## orthorhombic MgAlTiS₄ (space group #74)
ML-r2SCANh results
remark: without LO-TO splitting
maximum zone-center phonon frequency (no LO-TO splitting): 417 1/cm

## hexagonal Cs₄Au₆S₅ (space group #190)
ML-r2SCAN+rVV10 results
average electron effective mass: 0.55 m₀

## IrSn/CdTe(110) interface
ML-r2SCAN with HSE06 band edges results
remark: this method failed a lab check
barrier height ΦBn: 0.27 eV

## In₀.₂₅Al₀.₃₁₂₅Ga₀.₄₃₇₅As/Hg₀.₁₂₅Mg₀.₈₇₅S₀.₉₃₇₅Se₀.₀₆₂₅ heterostructure, coherently strained to (001)-oriented AlAs₀.₅₆₂₅Sb₀.₄₃₇₅
ML-HSE06 + SOC results
remark: this method failed a lab check
conduction band lineup (second layer measured from the first layer): 0.18 eV